tetragonal CoIrCrGa (No. 119) / ML-r2SCAN meta-GGA / spin polarisation of current: 16 %
Sc2IrB2 (P4/mbm) / ML-r2SCAN meta-GGA / spin polarisation of current: 13 %
Y3Fe2Rh4 (P-1) / ML-r2SCAN meta-GGA / spin polarisation of current: 19 %
rhombohedral NbVRhMg₉ (No. 160) / ML-r2SCAN meta-GGA / spin polarisation of current: -3 %
tetragonal HfCo₂Cu (No. 123) / ML-r2SCAN meta-GGA / spin polarisation of current: -30 %
tetragonal La₉Y₃Mn₄C₁₆ (No. 121) / ML-r2SCAN meta-GGA / spin polarisation of current: 3 %
FeNiIn (C2/m) / ML-r2SCAN meta-GGA / spin polarisation of current: 71 %
orthorhombic BaRe₄Zn₆ (No. 42) / ML-r2SCAN meta-GGA / spin polarisation of current: 9 %
monoclinic PtRuRh₃ (No. 11) / ML-r2SCAN meta-GGA / spin polarisation of current: -6 %
Ba6NiRh2 (P21/c) / ML-r2SCAN meta-GGA / spin polarisation of current: -1 %
Cr2NiGa (I-4m2) / ML-r2SCAN meta-GGA / spin polarisation of current: 15 %
tetragonal Ni₆AlSb (No. 123) / ML-r2SCAN meta-GGA / spin polarisation of current: 17 %